Machine-learning estimates, not calculations

1. cubic Fe(100) on a cubic Y2C3(100) substrate: ML-r2SCAN+rVV10 interfacial work of separation 2.54 J/m^2
2. cubic Au(110) on a cubic ScB12(110) substrate: ML-r2SCAN+rVV10 interfacial work of separation 3.12 J/m^2